Ag(111)/α-cristobalite-type SiO<sub>2</sub>(101)
functional: ML-r2SCAN+rVV10
remark: this method failed a lab check
work of separation: 0.3 J/m²

Ir(111)/Mo-terminated Mo<sub>3</sub>Si(001)
functional: ML-r2SCAN+rVV10
remark: this method failed a lab check
work of separation: 4.7 J/m²

Ga(010) on B-ended Mo2B(001) (CuAl2 structure)
functional: ML-r2SCAN+rVV10
remark: this method failed a lab check
work of separation: 2.7 J/m²

Ni(001)/NiGe(111)
functional: ML-r2SCAN+rVV10
remark: this method failed a lab check
work of separation: 3.6 J/m²